## ScMn4In4Pt4 [I4/mmm]
ML-r²SCAN results
volume: 18.2 Å³ per atom

## Bi4(P2Te6)3 [P2_1/c]
ML-r2SCAN+rVV10 results
volume: 33.2 Å³ per atom

## NaNiTe2O8 [P-1]
ML-r2SCAN+U results
volume: 12.3 Å³ per atom

## Ga2SnTe [I-42d]
ML-r²SCAN results
volume: 30.0 Å³ per atom

## CaNdAlO4 [Cmcm]
ML-HSE06 results
volume: 11.7 Å³ per atom

## Ca4Cr2SnO8 [P3]
ML-r2SCAN+U results
volume: 13.0 Å³ per atom

## YPd14Co [Cmcm]
ML-r²SCAN results
volume: 15.4 Å³ per atom

## Si3Se2Te4 [C2/m]
ML-r2SCAN+rVV10 results
volume: 31.2 Å³ per atom